Estimated by a model fitted to DFT

Na on Hf's site next to interstitial N in monoclinic HfO2 (space group P21/c) was studied in estimated HSE06 (remark: shallow levels aren't counted), where its transition level above valence band (-2/-4) equals 3.6 eV.